ML-r2SCAN with HSE06's shift predicts that amorphous Ti19Zr14.3O66.7 (remark: a learned potential made the glass; this method failed a lab check) has a predicted Tauc gap of 4.17 eV.